All values below are estimates from a machine-learned model of what the named method would give, not calculations or measurements. Some random noise has been added.

For reference, the estimated HSE binding energy E_b (positive if bound) for neutral defects for Ni on Si's site next to S on Si's site in zinc-blende SiGe (F-43m, an ordered alloy) is about 1.4 eV.
For the Cr(110)/PbWO4(101) interface after the addition of 5.6e14 chromium atoms per square centimetre (remark: this method failed a lab check: a work of adhesion's change between two substrates), estimated r2SCAN+rVV10 gives the relaxed work of separation (cost per unit area of detaching the film, with the impurity on the more favourable face) as 1.8 J m⁻².
According to estimated HSE, the binding energy Eb (neutral defects, positive means attraction) for Zn on Ge's site next to interstitial Pt in diamond-cubic Ge (Fd-3m) equals 1.5 eV.
Here the incremental interstitial binding energy for the complex formed when one ruthenium atom in an interstitial position joins the C4V complex in Si (remark: all defects neutral) is given by estimated HSE as 1.7 eV.
What does estimated r²SCAN give for the relaxed work of separation of the Al3Sc(111)/WSi2(001) junction incorporating a sheet density of 4.9e14 chlorine atoms per cm² (remark: not checked against measurements)? 0.31 J m⁻².
For a system consisting of a single In2PV defect in diamond-cubic germanium, the estimated HSE total association energy (energy released when the vacancy and all dopants come together, all species neutral) is about 3.4 eV.
The interstitial detachment energy (cost of moving the added interstitial far from the cluster, all species neutral) for an interstitial cobalt atom trapped by a monovacancy with four C substituted in its first shell in diamond-cubic Ge (Fd-3m), according to estimated HSE, is 1.91 eV.
The table lists the estimated r²SCAN bulk-to-interface transfer energy (dopant energy at the best interface site minus that in the semiconductor) for the V3B2/Si(001) heterointerface hosting a substitutional indium atom (remark: an idealized interface) as -1.4 eV.
Modelling the Sn_Si substitutional defect at the interface of Si(110) with an overlayer of NiGe (remark: an idealized interface) with estimated r²SCAN, one finds that the dopant segregation energy (best interface site relative to the semiconductor interior, negative if the interface is preferred) is -0.5 eV.
Entry for the W(110)/Ti5Si3(10-10) interface with 7.3 silicon atoms per square nanometre (remark: not checked against measurements): estimated r²SCAN work of adhesion (energy per area to part the interface into relaxed surfaces, leaving the impurity where the energy is lower) = 2.8 J m⁻².
The estimated r2SCAN+rVV10 result for the relaxed separation work of Cu(111) on HfSiO4(100) with titanium at 0.36 monolayer coverage where the two meet (remark: this method failed a lab check: a work of adhesion's change between two substrates) is 1.69 J m⁻².
